Estimates, from a fitted model

For each compound: ML-estimated Debye temperature [kelvins]; ML-estimated melting temperature T_m [kelvins]; ML-estimated volume per atom [Å³]; ML-estimated linear expansion coefficient [10⁻⁶/K]
Zr6P5Al is 430 2195 17.9 10
Fe2.64SnTe1.95O0.05 is 200 1104 20 16
Mg2P is 470 1479 20 16
Rh1.22Te1.96S0.04 is 240 1331 22 12
Mg4As6Au7 is 190 992 19.0 17
V2AlNb (Fm-3m) is 370 1791 15.2 8
SnCu2La is 240 1313 21 17
FeKAs is 240 1170 23 23